Values estimated by a neural network for possibly hypothetical materials (not simulated directly)

Within ML-r2SCAN, a neutral O vacancy in Sr5O3 [Pmmn] (O-rich) is found to have a formation energy of 6.55 eV. Within ML-r2SCAN, V_Se⁰ in Pd₇Se₄ [P2₁2₁2] (Se-rich) is found to have a formation energy of 2.14 eV. A neutral Al vacancy in MnCo3Al2 [P4/mmm] (Al-rich) was studied in ML-r2SCAN, where its formation energy equals 3.68 eV. Within ML-r2SCAN, a neutral Au vacancy in AuY [P63/mmc] (Au-rich) is found to have a formation energy of 2.10 eV. V_Co⁰ in Na₃CoCl₅ [I4/mcm] (Co-rich) was studied in ML-r2SCAN+U+rVV10, where its formation energy equals 4.23 eV. Within ML-r2SCAN+rVV10, V_Te⁰ in BiInSn₂Te₄ [I4̄m2] (Te-rich) is found to have a formation energy of 1.67 eV. V_O⁰ in ScTl(PO₄)₂ [C2/m] (O-rich) was studied in ML-HSE06, where its formation energy equals 2.45 eV. V_Al⁰ in LaAg₇Al₅ [Imm2] (Al-rich) was studied in ML-r2SCAN, where its formation energy equals 1.07 eV. Within ML-r2SCAN, V_U⁰ in K₄BaU₃O₁₂ [Im3̄m] (U-rich) is found to have a formation energy of 15.19 eV. Within ML-r2SCAN, V_O⁰ in Gd₂Pb₂O₇ pyrochlore (O-rich) is found to have a formation energy of 2.11 eV. A neutral Co vacancy in Ni6Co5Ga [Cm] (Co-rich) was studied in ML-r2SCAN, where its formation energy equals 1.46 eV. A neutral O vacancy in InMoO4 [Cmmm] (O-rich) was studied in ML-r2SCAN+U, where its formation energy equals 4.46 eV. Within ML-r2SCAN, V_Zn⁰ in HfZn₂Ge₁₀Rh₄Au₆ [P4mm] (Zn-rich) is found to have a formation energy of 0.70 eV. V_Te⁰ in RbBiTe₂ [R3̄m] (Te-rich) was studied in ML-r2SCAN+rVV10, where its formation energy equals 2.34 eV. V_Sn⁰ in ordered Sn₀.₇₅Ge₀.₂₅Pd₂Rh [Fm3̄m] (Sn-rich) was studied in ML-r2SCAN, where its formation energy equals 3.10 eV. V_Ag⁰ in MgAg₂ [P6/mmm] (Ag-rich) was studied in ML-r2SCAN, where its formation energy equals 0.67 eV. V_Ni⁰ in SrNi₂ [Imma] (Ni-rich) was studied in ML-r2SCAN, where its formation energy equals 0.42 eV. Within ML-r2SCAN+rVV10, V_Rb⁰ in RbInS₃ [P1̄] (Rb-rich) is found to have a formation energy of 4.19 eV. Within ML-r2SCAN, V_Rh⁰ in Y₅Rh₂ [C2/c] (Rh-rich) is found to have a formation energy of 2.56 eV. Within ML-r2SCAN, V_Cu⁰ in CuZn₂MnS₄ [I4̄2m] (Cu-rich) is found to have a formation energy of 1.79 eV. V_Ni⁰ in Ni₉Ga₆Si₁₀ [R3̄m] (Ni-rich) was studied in ML-r2SCAN, where its formation energy equals 1.01 eV. V_Ca⁰ in CaCdFeTaO₆ [R3] (Ca-rich) was studied in ML-r2SCAN, where its formation energy equals 9.07 eV. Within ML-r2SCAN, V_Cu⁰ in Cu₃Ga [Fm3̄m] (Cu-rich) is found to have a formation energy of 0.27 eV. Within ML-r2SCAN+rVV10, V_Cu⁰ in KCuHfTe₃ [Cmcm] (Cu-rich) is found to have a formation energy of 0.15 eV.